Approximate values: calculated results with some random noise added.

As for Ge-doped Au at 650 K, the most negative segregation energy with approximate r²SCAN comes out at -0.58 eV.
Approximate r²SCAN predicts the most negative segregation energy for As-doped Mo at 700 K to be -1.72 eV.
For a system consisting of Ru-doped Ag at 450 K, the approximate r²SCAN most negative segregation energy is 0.04 eV.
Entry for Ga-doped Ni at 450 K: approximate r²SCAN most negative segregation energy = -0.1 eV.
The approximate r²SCAN most negative segregation energy for Ca-doped Mo at 550 K is -1.80 eV.
If approximate r²SCAN is used for Ru solute in hcp Co at 450 K, the resulting most negative segregation energy is -0.22 eV.
With exchange and correlation described by approximate r²SCAN, the most negative segregation energy for Y-doped Al at 600 K is -1.4 eV.
